Machine-learning estimates, not calculations

monoclinic ZrO2, diffusing Pd interstitials in the +1 charge state by ML-predicted r2SCAN → migration barrier 2.83 eV
A-type La2O3, Mg_La substitution next to the O vacancy by estimated HSE06 → association energy for Mg_La(-1) + v_O(0) → Mg_La–v_O(-1) 0.04 eV